Note: every value here is a machine-learned estimate of the named method's result; none was calculated or measured. Some random noise has been added.

In the ML-estimated HSE06 description of the (Ge(Si) + Ru(Si)) complex in Si, the binding energy (positive if they attract) (between neutral defects) is about 0.0 eV.
ML-estimated r2SCAN interface segregation energy for interstitial nitrogen at the interface between ScIn$_{3}$ (relaxed from COD 1539387) and silicon(001) (remark: an idealized interface): about -2.81 eV.
For the solute segregation energy (energy with the dopant at its preferred interface site less that with it in the semiconductor) of one tin atom in place of a host Si atom at the silicon(110) face beneath a layer of scandium trialuminide (remark: an idealized interface), ML-estimated r2SCAN yields -0.43 eV.
ML-estimated HSE06 puts the capture energy (drop in energy on adding one neutral interstitial to the neutral cluster) for Si (silicon) containing one niobium atom in an interstitial position attached to the dopant-decorated vacancy PV at 3.04 eV.
For a complex of a substitutional Ru impurity at the Al site and interstitial B (Ru_Al–Bᵢ) in theta-aluminum(III) oxide, we find the ML-estimated HSE06 pair binding energy (neutral defects, energy released on pairing) to be 2.90 eV.
